Estimates, from a fitted model

# ML-estimated volume per atom [Å³/atom]; ML-estimated thermal conductivity [W m⁻¹ K⁻¹]; ML-estimated highest Raman-active frequency [cm⁻¹]; ML-estimated formation enthalpy per atom [eV/atom]
SnH5C2SBrN6: 13.29, 1.57, 3633, -0.02
AlAs$_4$O$_8$: 14.75, 2.52, 911, -1.8
SrCaNbFeO6: 12.16, 2.51, 799, -2.9
La4Mn2N5: 16.03, 3.02, 592, -1.4
cesium rubidium gallium sulfide Cs$_{0.68}$Rb$_{0.32}$GaS$_2$: 29.0, 1.07, 418, -1.3
KCeTe2: 37.8, 1.42, 153, -1.7
CdHg4C6I4O6N6: 21.6, 0.96, 2120, -0.37
barium cadmium fluoride BaCdF$_3$ (Pm$\bar{3}$m): 17.61, 12.0, 390, -3.1
PrCu3Bi4O12: 13.15, 1.96, 606, -1.4
intermetallic Y$_{0.96}$Er$_{0.04}$Mg$_2$: 26.0, 16.0, 260, -0.13
C6ClF4: 13.51, 2.25, 1755, -0.59
BiClH$_4$K$_2$O$_4$: 15.10, 0.85, 2749, -1.4
Pr$_2$Ge$_5$N$_3$: 17.28, 12.7, 559, -0.67
intermetallic MnInPt$_2$: 16.17, 39.2, 187, -0.58
titanium iron germanide TiFeGe (P4/nmm): 14.15, 6.2, 333, -0.54
H$_7$TeIO$_{10}$ (P$\bar{1}$): 10.26, 1.34, 2804, -0.8